Surrogate-model predictions

estimated r2SCAN+rVV10 predicts that the TaRu(110) [P4/mmm]/TiO$_2$(110) [P4$_2$/mnm] interface (remark: this method failed a lab check: work of separation) has an interfacial work of separation of 2.6 J m⁻².
estimated r2SCAN+rVV10 gives the Ni$_3$Si(111) [Pm$\bar{3}$m]/PdTe$_2$(0001) [P$\bar{3}$m1] interface an interfacial work of separation of 1.8 J m⁻².
estimated r2SCAN+rVV10 predicts that Fm-3m HoTe(100) on Pm-3m TbHg(100) has an interfacial work of separation of 1.7 J m⁻².
estimated r2SCAN+rVV10 predicts that Cmcm CrB(111) on Fm-3m VN(100) has an interfacial work of separation of 2.2 J m⁻².
estimated r2SCAN+rVV10 gives the Cu$_3$NbS$_4$(110) [P$\bar{4}$3m]/ErAuSn(110) [F$\bar{4}$3m] interface an interfacial work of separation of 1.4 J m⁻².
estimated r2SCAN+rVV10 predicts that P4/mmm CuAu(001) on R-3c NdAlO3(11-20) (remark: this method failed a lab check: work of separation) has an interfacial work of separation of 1.3 J m⁻².
estimated r2SCAN+rVV10 predicts that the WB(001) [I4$_1$/amd]/K$_2$Pt(110) [Fm$\bar{3}$m] interface (remark: this method failed a lab check: work of separation) has an interfacial work of separation of 1.6 J m⁻².
estimated r2SCAN+rVV10 gives the TiC(100) [Fm$\bar{3}$m]/NbPd$_3$(001) [I4/mmm] interface an interfacial work of separation of 3.4 J m⁻².